Predictions of a model fitted to DFT for materials that may not exist:

We ran ML-r²SCAN on Y2InSn3 (Amm2) and found that its resistivity at 300 K is 27.1 μΩ cm.